Machine-learning estimates for materials that may not exist.

With ML-r²SCAN+rVV10 with HSE06 band edges, we obtain for the point defect v_P in Ga₁₃Sb₈P₅ (I4̄) (remark: further charges may be stable) a (1+/0) CTL above the VBM of 0.34 eV.
With ML-r²SCAN, we obtain for LiTaN₂ (I4̄2d) a static k value of 11.4.
With ML-GGA-PBEsol, we obtain for TiPd6Al (P4/mmm) a ΔHf of -0.65 eV/atom.
Calculations on amorphous Ga5Si5Se90 with an ML model of a learned potential yield a density ρ of 3.99 g/cm3.
Calculations on Rb2KAcCl6 (P21/c) with ML-r²SCAN+rVV10 yield a bulk modulus K of 17.8 GPa.
With ML-r²SCAN+rVV10 with HSE06 band edges, we obtain for tetragonal NbP(101) on top of orthorhombic Ba₂ZnAs₂(010) (remark: this method failed a lab check) a ΦBn of 0.32 eV.
Calculations on the (130) surface of Be4GaN2 (Cmcm) with ML-r²SCAN yield a surface energy σ of 1.03 J m⁻².
Calculations on SrSnCl₄ (I4̄m2) with ML-r²SCAN+rVV10 (remark: without LO-TO splitting) yield an ω_max(Γ) of 203 cm-1.
Calculations on the Al_Fe–Fe_Al double antisite in Fe₆RhAl (P4/mmm) (charge: 0) with ML-r²SCAN yield a formation energy of a close antisite pair of -0.04 eV.
With ML-r²SCAN+rVV10, we obtain for Mg5Sn2O8F2 (P21/c) a ΔHf of -2.78 eV/atom.
Calculations on amorphous As24Ga23Si11Te42 with an ML model of a learned potential yield a density ρ of 4.84 g/cm3.
Calculations on ScZr2NbC4 (R-3m) with ML-r²SCAN yield a shear modulus μ of 172 GPa.